Machine-learning estimates, not calculations

Within ML-HSE06, Mg on Sn's site next to Ti on Sn's site in alpha-SnO [P4/nmm] is found to have an energy gain upon Mg_Sn(0) + Ti_Sn(0) → Mg_Sn–Ti_Sn(0) of 0.05 eV.

Within ML-predicted r2SCAN, the -1 state of H_i in GaN (wurtzite) is found to have an energy barrier for diffusion (excluding formation) of 1.57 eV.

Within surrogate HSE06, a Co interstitial next to an O interstitial in monoclinic HfO2 (remark: shallow levels aren't counted) is found to have a thermodynamic +2/+1 level above the valence band of 1.71 eV.

A complex of Ga on the Y site and Ge in place of one Y atom in bixbyite Y2O3 was studied in ML-HSE06, where its binding energy (positive if they attract) (Ga_Y(-1) + Ge_Y(-1) → Ga_Y–Ge_Y(-2)) equals 0.47 eV.

Interstitial Nb atoms with charge +5 in YF3 [Pnma] (orthorhombic) was studied in ML-estimated r2SCAN, where its kinetic barrier to long-range diffusion equals 2.34 eV.

Vacancy-assisted Zr on C sites (with V_C) carrying total charge +2 in 4H-SiC was studied in surrogate HSE06, where its migration barrier equals 6.07 eV.

Within ML-r2SCAN, In_int carrying total charge +1 in WS2 (bulk 2H) is found to have a diffusion barrier of 1.32 eV.

Within ML-estimated HSE06, nickel substituting for aluminum beside a C_O substitution in α-Al2O3 is found to have a fixed-charge binding energy for C_O(0) + Ni_Al(-1) → C_O–Ni_Al(-1) of 1.12 eV.

A single Nb atom replacing Ti as a nearest neighbour of Br at a site normally held by O in rutile TiO2 [P42/mnm] was studied in ML-HSE06 (remark: shallow levels aren't counted), where its transition level above valence band (+2/+1) equals 3.08 eV.

Within ML-HSE06, the S_O-Y_Si complex in α-quartz SiO2 [P3221] (remark: shallow levels aren't counted) is found to have a +2/+1 thermodynamic level below the CBM of 6.37 eV.

The interstitial Ta atom carrying total charge +3 in Si (diamond-cubic) was studied in surrogate r2SCAN, where its long-range migration barrier equals 1.9 eV.

A complex of a Be atom occupying a Ca site and O at a F site in fluorite CaF2 was studied in ML-predicted HSE06, where its binding energy of the pair in charge state +3 equals 0.78 eV.

Within estimated HSE06, Te migration by the vacancy mechanism in Si2N2O [Cmc21] (orthorhombic, on N's site, paired with a vacancy of N, charge 0) is found to have a migration energy of 4.85 eV.

Within ML-r2SCAN, substitutional Y on the Ge sublattice diffusing with a Ge vacancy with charge 0 in Ge [Fd-3m] (diamond-cubic) is found to have a migration enthalpy of 1.97 eV.

Within ML-estimated HSE06, a complex of an aluminum atom occupying a cerium site and nitrogen at an oxygen site in ceria (CeO2) [Fm-3m] is found to have a E_B (neutral) of 1.69 eV.

Within ML-predicted HSE06, the K_C-Fe_i pair in C [Fd-3m] is found to have a binding energy (positive if they attract) (K_C(0) + Fe_i(+1) → K_C–Fe_i(+1)) of 4.25 eV.

Within ML-HSE06, Al on Hf's site next to Be on Zr's site in HfZrO4 [Pc] (an ordered alloy) is found to have a reaction energy gain for Al_Hf(-1) + Be_Zr(0) → Al_Hf–Be_Zr(-1) of 1.02 eV.

Within surrogate HSE06, the B_Si-Sn_Si pair in β-Si3N4 (remark: shallow levels aren't counted) is found to have a E(-1/-3) − E_VBM of 4.69 eV.

Cr in interstitial configuration, q = +3 in YOF [R-3m] (rhombohedral) was studied in ML-predicted HSE06, where its migration barrier equals 2.23 eV.

Within ML-estimated HSE06, interstitially diffusing Mo, q = 0 in zinc-blende AlAs is found to have a migration barrier of 1.62 eV.

Within ML-r2SCAN, vacancy-mediated Cd_B (V_B partner) with charge -4 in BAs (zinc-blende) is found to have a migration barrier of 3.85 eV.

Within ML-HSE06, the Na_Cd-N_i pair in cubic CdTe is found to have a binding energy (positive if they attract) (Fermi level at the conduction band's bottom) of -0.17 eV.

Within ML-HSE06, the F_O-Cu_i pair in β-Ga2O3 [C2/m] is found to have a binding energy with the Fermi level at the host's own trapped hole's level of -0.77 eV.

Within ML-estimated r2SCAN, vacancy-mediated Br diffusion in Cu [Fm-3m] (fcc, on Cu's site, paired with a vacancy of Cu) is found to have an energy barrier for diffusion (excluding formation) of 0.83 eV.

Interstitial O as a nearest neighbour of the Zn_Al substitutional defect in wurtzite AlN [P63mc] was studied in ML-HSE06, where its neutral complex dissociation energy equals 0.65 eV.

Interstitially diffusing F, q = -1 in tetragonal SrTiO3 was studied in ML-predicted r2SCAN, where its hopping barrier for long-range diffusion equals 0.96 eV.

Within ML-HSE06, the Sc_Cu substitutional defect next to one As atom in place of a host O atom in cuprite (Cu2O) (remark: shallow levels aren't counted) is found to have an energy of the +1/0 transition above the valence band top of 1.68 eV.

Within ML-estimated HSE06, a complex of La in place of one B atom and S on the N site in cubic BN is found to have an energy released by the reaction La_B(0) + S_N(+1) + 2 e⁻ → La_B–S_N(-1) of 0.2 eV.

N occupying one O site and Cl on the O sublattice on neighbouring sites in hafnon, HfSiO4 was studied in ML-predicted HSE06, where its binding energy, neutral complex from neutral partners equals 4.43 eV.

The In vacancy beside O replacing a P atom in zinc-blende InP was studied in surrogate HSE06 (remark: shallow levels aren't counted), where its location of ε(-1/-2) above the valence band edge equals 0.76 eV.

Te at a site normally held by As in the first coordination shell of K at an interstitial site in zinc-blende GaAs [F-43m] was studied in ML-HSE06, where its binding energy with pair and constituents neutral equals -0.2 eV.

Within ML-predicted HSE06, the 1NN complex of a single Sn interstitial with As on the O sublattice in rutile SnO2 is found to have a binding energy for As_O(+1) + Sn_i(+4) → As_O–Sn_i(+5) of -0.17 eV.